These calculated values have been blurred a little, so none is exact

GaN, As_N-O_N complex | approximate HSE06 | pair binding energy (neutral defects, > 0 is attractive): -0.07 eV